crystal, space group, method, result
HoGe2Si2, I4/mmm, ML-r2SCAN meta-GGA, bulk resistivity at room temperature 21 uOhm cm
HfO8Sr6, Fm-3m, ML-r2SCAN meta-GGA, average linear thermal expansion coefficient at 300 K 11 ×10⁻⁶ K⁻¹